These calculated values have been blurred a little, so none is exact

formula	space group	system	theory	remark	result
monoclinic Ga<sub>2</sub>O<sub>3</sub>	-	N-vacancy pair (N<sub>O</sub>–V<sub>O</sub>)	approximate HSE06	-	binding energy of the complex (> 0 is attractive) for neutral defects 0.6 eV
zinc blende InP	-	P-Se pair (P<sub>In</sub>–Se<sub>P</sub>)	approximate HSE06	-	binding energy of the complex (> 0 is attractive) for neutral defects 0.8 eV
polar orthorhombic HfO<sub>2</sub>	Pca2<sub>1</sub>	F-O pair (F<sub>O</sub>–O<sub>i</sub>)	approximate HSE06	F_O–O_i(-1) has rearranged away from the named sites	binding energy of the complex (> 0 is attractive) for (F<sub>O</sub>–O<sub>i</sub>)<sup>-1</sup> formed from F<sub>O</sub><sup>+1</sup> + O<sub>i</sub><sup>-2</sup> 1.36 eV
4H-SiC	-	Mg-O pair (Mg<sub>Si</sub>–O<sub>i</sub>)	approximate HSE06	-	binding energy of the complex (> 0 is attractive) for (Mg<sub>Si</sub>–O<sub>i</sub>)<sup>-1</sup> formed from Mg<sub>Si</sub><sup>-1</sup> + O<sub>i</sub><sup>0</sup> 1.53 eV
bixbyite In2O3	Ia-3	Ge on In's site next to interstitial H	approximate HSE06	-	binding energy of the complex (> 0 is attractive) for Fermi level at the host's own trapped hole's level -0.37 eV
wurtzite GaN	-	Fe-F pair (Fe<sub>Ga</sub>–F<sub>i</sub>)	approximate HSE06	Fe_Ga–F_i(+1) can rearrange into a lower defect; Fe_Ga–F_i can rearrange into a lower defect; F_i can rearrange into a lower defect	binding energy of the complex (> 0 is attractive) for (Fe<sub>Ga</sub>–F<sub>i</sub>)<sup>+1</sup> formed from Fe<sub>Ga</sub><sup>0</sup> + F<sub>i</sub><sup>+1</sup> -0.24 eV
wurtzite AlN	P63mc	C on N's site next to a vacancy of Al	approximate HSE06	C_N–v_Al(+2) can rearrange into a lower defect; C_N–v_Al(+2) may not be converged; C_N–v_Al can rearrange into a lower defect; v_Al can rearrange into a lower defect	binding energy of the complex (> 0 is attractive) for (C<sub>N</sub>–V<sub>Al</sub>)<sup>+2</sup> formed from C<sub>N</sub><sup>+1</sup> + V<sub>Al</sub><sup>+1</sup> 6.1 eV
c-Si	-	Bi-C pair (Bi<sub>Si</sub>–C<sub>i</sub>)	approximate HSE06	the host may rearrange around Bi_Si–C_i(0)	binding energy of the complex (> 0 is attractive) for neutral defects 0.76 eV
rutile SnO2	P42/mnm	F on O's site next to Zn on Sn's site	approximate HSE06	-	binding energy of the complex (> 0 is attractive) for (F<sub>O</sub>–Zn<sub>Sn</sub>)<sup>0</sup> formed from F<sub>O</sub><sup>+1</sup> + Zn<sub>Sn</sub><sup>-1</sup> 1.02 eV
diamond (C)	-	Mg-C pair (Mg<sub>C</sub>–C<sub>i</sub>)	approximate HSE06	-	binding energy of the complex (> 0 is attractive) for (Mg<sub>C</sub>–C<sub>i</sub>)<sup>-1</sup> formed from Mg<sub>C</sub><sup>-1</sup> + C<sub>i</sub><sup>0</sup> 4.41 eV
monoclinic InGaZnO<sub>4</sub>	P2/m	W-vacancy pair (W<sub>In</sub>–V<sub>Ga</sub>), alloy in an ordered configuration	approximate HSE06	W_In–v_Ga can rearrange into a lower defect; v_Ga can rearrange into a lower defect	binding energy of the complex (> 0 is attractive) for (W<sub>In</sub>–V<sub>Ga</sub>)<sup>-1</sup> formed from W<sub>In</sub><sup>+2</sup> + V<sub>Ga</sub><sup>-3</sup> 2.12 eV
ZB GaAs	-	Si-vacancy pair (Si<sub>As</sub>–V<sub>Ga</sub>)	approximate HSE06	Si_As–v_Ga can rearrange into a lower defect; v_Ga can rearrange into a lower defect	binding energy of the complex (> 0 is attractive) for (Si<sub>As</sub>–V<sub>Ga</sub>)<sup>-2</sup> formed from Si<sub>As</sub><sup>-1</sup> + V<sub>Ga</sub><sup>-1</sup> 0.82 eV
hexagonal La<sub>2</sub>O<sub>3</sub>	P-3m1	Hf-N pair (Hf<sub>La</sub>–N<sub>O</sub>)	approximate HSE06	a level of Hf_La–N_O(-1) may be missing; a level of Hf_La(0) may be missing	binding energy of the complex (> 0 is attractive) for (Hf<sub>La</sub>–N<sub>O</sub>)<sup>-1</sup> formed from Hf<sub>La</sub><sup>0</sup> + N<sub>O</sub><sup>-1</sup> 0.56 eV
monoclinic ZrO<sub>2</sub>	P2<sub>1</sub>/c	Ge-Hf pair (Ge<sub>Zr</sub>–Hf<sub>Zr</sub>)	approximate HSE06	-	binding energy of the complex (> 0 is attractive) for (Ge<sub>Zr</sub>–Hf<sub>Zr</sub>)<sup>0</sup> formed from Ge<sub>Zr</sub><sup>0</sup> + Hf<sub>Zr</sub><sup>0</sup> -0.46 eV
zinc blende CdTe	F-43m	Cl-vacancy pair (Cl<sub>Te</sub>–V<sub>Cd</sub>)	approximate HSE06	-	binding energy of the complex (> 0 is attractive) for (Cl<sub>Te</sub>–V<sub>Cd</sub>)<sup>+1</sup> formed from Cl<sub>Te</sub><sup>+1</sup> + V<sub>Cd</sub><sup>0</sup> 1.02 eV
theta-Al<sub>2</sub>O<sub>3</sub>	C2/m	Si-Si pair (Si<sub>Al</sub>–Si<sub>Al</sub>)	approximate HSE06	-	binding energy of the complex (> 0 is attractive) for (Si<sub>Al</sub>–Si<sub>Al</sub>)<sup>-2</sup> formed from Si<sub>Al</sub><sup>-1</sup> + Si<sub>Al</sub><sup>-1</sup> 1.29 eV
c-BN	-	C-C pair (C<sub>B</sub>–C<sub>N</sub>)	approximate HSE06	-	binding energy of the complex (> 0 is attractive) for neutral defects 6.49 eV
cubic Y2O3	Ia-3	Ge on Y's site next to Zr on Y's site	approximate HSE06	-	binding energy of the complex (> 0 is attractive) for (Ge<sub>Y</sub>–Zr<sub>Y</sub>)<sup>-1</sup> formed from Ge<sub>Y</sub><sup>-1</sup> + Zr<sub>Y</sub><sup>0</sup> 0.79 eV
2H-MoS2	P63/mmc	vacancy of S next to a vacancy of S	approximate HSE06	v_S–v_S(-3) has its parts in two layers	binding energy of the complex (> 0 is attractive) for Fermi level at the conduction band minimum 0.03 eV